Rough figures, taken from calculations and perturbed at random

Task: estimate the approximate HSE06 result for a complex of Zr-site Ca and Zr-site Ta in m-ZrO2 (remark: the host may rearrange around Ca_Zr–Ta_Zr(+1)).
Answer: (+/-) defect level below the bottom of the conduction band 4.41 eV

Task: estimate the approximate HSE06 result for a complex of Si-site Al and Si-site Al in quartz (SiO2) in P3_221.
Answer: (0/-) defect level below the bottom of the conduction band 7.22 eV

Q: What does approximate HSE06 give for La on Hf's site next to W on Hf's site in monoclinic HfO2 in P21/c?
A: The (-/2-) defect level below the bottom of the conduction band is 0.8 eV.